A fitted model's guesses for materials that may not exist (not simulated directly)

Calculations on cubic YGG (space group Ia-3d, No. 230) with ML-r2SCAN (remark: without LO-TO splitting) yield a highest-frequency Γ mode without LO–TO splitting of 743 cm^-1. Calculations on monoclinic C14H12ClCuN2O4 (space group C2/c, No. 15) with ML-r2SCAN+rVV10 (remark: without LO-TO splitting) yield a highest-frequency Γ mode without LO–TO splitting of 3314 cm^-1. With ML-r2SCAN, we obtain for monoclinic ThC4O8 (space group C2/c, No. 15) (remark: without LO-TO splitting) a highest-frequency Γ mode without LO–TO splitting of 1758 cm^-1. With ML-HSE06, we obtain for monoclinic Zn4Ga6Co2O15 (space group C2, No. 5) (remark: without LO-TO splitting) a highest-frequency Γ mode without LO–TO splitting of 674 cm^-1. With ML-r2SCAN+rVV10, we obtain for monoclinic PtSeS (space group C2/m, No. 12) (remark: without LO-TO splitting) a highest-frequency Γ mode without LO–TO splitting of 325 cm^-1. Calculations on Ba3(BO3)Br3 (space group P-1) with ML-r2SCAN (remark: without LO-TO splitting) yield a highest-frequency Γ mode without LO–TO splitting of 1367 cm^-1. Calculations on monoclinic Na3Zn(CO3)(AsO4) (space group P21/m, No. 11) with ML-r2SCAN (remark: without LO-TO splitting) yield a highest-frequency Γ mode without LO–TO splitting of 1433 cm^-1. With ML-r2SCAN, we obtain for hexagonal MgSi2O5 (space group P-6m2, No. 187) (remark: without LO-TO splitting) a highest-frequency Γ mode without LO–TO splitting of 1176 cm^-1. With ML-r2SCAN, we obtain for monoclinic In3Ir2RhF18 (space group C2/m, No. 12) (remark: without LO-TO splitting) a highest-frequency Γ mode without LO–TO splitting of 645 cm^-1. With ML-r2SCAN+U, we obtain for orthorhombic Fe7O3F10 (space group Cmc21, No. 36) (remark: without LO-TO splitting) a highest-frequency Γ mode without LO–TO splitting of 667 cm^-1. Calculations on tetragonal SrCo2Si2 (space group I4/mmm, No. 139) with ML-r2SCAN (remark: without LO-TO splitting) yield a highest-frequency Γ mode without LO–TO splitting of 390 cm^-1. With ML-r2SCAN+U, we obtain for orthorhombic Cu2Sc2O5 (space group Pna21, No. 33) (remark: without LO-TO splitting) a highest-frequency Γ mode without LO–TO splitting of 672 cm^-1. With ML-r2SCAN, we obtain for Ti3TaC4 (space group Pm-3m) (remark: without LO-TO splitting) a highest-frequency Γ mode without LO–TO splitting of 678 cm^-1. With ML-HSE06, we obtain for monoclinic barium pyrocarbonate (space group Cm, No. 8) (remark: without LO-TO splitting) a highest-frequency Γ mode without LO–TO splitting of 1704 cm^-1. Calculations on BiCr2VO8 (space group Cmmm) with ML-r2SCAN (remark: without LO-TO splitting) yield a highest-frequency Γ mode without LO–TO splitting of 748 cm^-1. With ML-r2SCAN, we obtain for cubic Y3Au4 (space group Fd-3m, No. 227) (remark: without LO-TO splitting) a highest-frequency Γ mode without LO–TO splitting of 164 cm^-1. With ML-r2SCAN, we obtain for rhombohedral Ca3Pd2 (space group R-3, No. 148) (remark: without LO-TO splitting) a highest-frequency Γ mode without LO–TO splitting of 212 cm^-1. With ML-r2SCAN, we obtain for K3Co11Te18 (space group P-62m) (remark: without LO-TO splitting) a highest-frequency Γ mode without LO–TO splitting of 255 cm^-1. With ML-r2SCAN, we obtain for rhombohedral Tl2YAlSe4 (space group R-3m, No. 166) (remark: without LO-TO splitting) a highest-frequency Γ mode without LO–TO splitting of 326 cm^-1. Calculations on monoclinic Li4Mn3Fe(SbO3)4 (space group P21/m, No. 11) with ML-r2SCAN+U (remark: without LO-TO splitting) yield a highest-frequency Γ mode without LO–TO splitting of 698 cm^-1. Calculations on tetragonal Si3C (space group P-4m2, No. 115) with ML-r2SCAN (remark: without LO-TO splitting) yield a highest-frequency Γ mode without LO–TO splitting of 665 cm^-1. Calculations on CdSeO4·H2O (space group P21/c) with ML-r2SCAN (remark: without LO-TO splitting) yield a highest-frequency Γ mode without LO–TO splitting of 3358 cm^-1. With ML-r2SCAN, we obtain for rhombohedral lanthanum scandium oxide (space group R3c, No. 161) (remark: without LO-TO splitting) a highest-frequency Γ mode without LO–TO splitting of 682 cm^-1. With ML-r2SCAN, we obtain for weberite lead pyroantimonate (space group Ima2, No. 46) (remark: without LO-TO splitting) a highest-frequency Γ mode without LO–TO splitting of 771 cm^-1.